A fitted model's guesses for known or invented materials.

formula & space group & system & method & remark & result \\
\hline
SiGe(110) [F-43m]/YTaO4(010) [P2/c] heterojunction & - & - & ML-r²SCAN+rVV10 with HSE06 band edges & - & valence offset (film less substrate) 4.61 eV \\
Ba5Au2O8 & I4/mmm & - & ML-DFT-r2SCAN & - & electronic permittivity 4.56 \\
Au5Zn5YLa2 & Fm-3m, #225 & - & ML-DFT-r2SCAN & - & formation energy -0.60 eV per atom \\
Bi2In6Ni & P-62m, #189 & neutral nickel vacancy (V_Ni), Ni-rich growth conditions & ML-r²SCAN+rVV10 & - & formation energy 0.55 eV \\
Eu2MgCd3P4 & P21 & - & ML-r²SCAN+rVV10 & - & bulk modulus 61 GPa \\
BiAg3S3 & R3c, #161 & - & ML-DFT-r2SCAN & - & shear modulus 9.7 GPa \\
Pb10Np5K15Se12S18 & C2/m, #12 & - & ML-r²SCAN+rVV10 & - & mean electron effective mass 11.3 electron masses \\
a-Si0.8Hf0.2O2 on 4H-SiC & - & - & ML-r²SCAN with hybrid band edges & a learned potential made the glass; this method failed a lab check & electron barrier 2.51 eV \\
CdHg2O2 & C2/m, #12 & - & ML-r²SCAN+U, with HSE06's ε∞ & - & static dielectric constant 11.2 \\
Sn5O8 & C2/m, #12 & - & ML-r²SCAN+U & - & bulk modulus 70 GPa \\
HfBa3P3 & P2_1/c, #14 & - & ML-DFT-r2SCAN & - & shear modulus 16.2 GPa \\
ML GaS in contact with CoSi2(111) & - & - & ML-r²SCAN+rVV10 with HSE06 band edges & this method failed a lab check & electron barrier 1.58 eV \\